Rough figures, taken from calculations and perturbed at random

compound	symmetry	system	functional	remark	barrier to migration in the [0 0 1] direction [eV]
GeO2	P42/mnm	W migration by the interstitial mechanism, rutile, charge +6	approximate r2SCAN meta-GGA	r2SCAN's barrier changed by -0.87 eV from the smaller supercell to the larger, so it may not be converged in the cell's size; In r2SCAN a form with the displaced host atom further from the guest, or the host further rearranged, lies up to 0.9 eV below the lowest compact form	2.31